Estimated by a model fitted to DFT

We ran surrogate HSE06 on As on Al's site next to S on O's site in alpha-Al2O3 (R-3c) and found that its binding energy (positive if they attract) (As_Al(+2) + S_O(0) → As_Al–S_O(+2)) is 1.07 eV. When diffusion of O-site P via O vacancies in hexagonal lanthana (P-3m1) (charge state -1) is calculated with ML-estimated r2SCAN, the migration barrier is 2.69 eV.